In place of calculations or measurements, all entries below give a machine-learned model's estimate of what the named method would yield. Some random noise has been added.

Within ML-HSE06, the defect-defect binding energy for a complex of substitutional Cl on the Se site and a single Mo vacancy at nearest-neighbour separation in monolayer MoSe2 (remark: all defects neutral) comes to 2.22 eV.
The defect binding energy (pair and separate parts all uncharged, positive means bound) obtained with ML-HSE06 for substitutional F on the O site and the Ca_Zn substitutional defect side by side in wurtzite ZnO is 1.1 eV.
As for the Si_S substitutional defect with Mn at a site normally held by W as its nearest neighbour in bulk 2H-WS2, the pair binding energy (neutral charge states, negative if unbound) with ML-HSE06 comes out at about 0.8 eV.
For a vacancy on the O sublattice and one Ti atom in place of a host In atom on neighbouring sites in InGaZnO4 (P2/m), the pair binding strength (energy by which the neutral pair lies below its separate neutral constituents) at the ML-HSE06 level of theory is -0.1 eV.
The ML-HSE06 result for the binding energy (cost of moving the two defects far apart, all species neutral) of a pair of adjacent defects in monolayer MoSe2 comprising P on the Mo sublattice and substitutional O on the Se site is about 0.32 eV.
The ML-HSE06 pair stabilization energy (energy saved by combining two neutral defects into a neutral complex) for a pair of adjacent defects in monolayer MoSe2 comprising the Au adatom and Bi occupying one Se site is 1.0 eV.
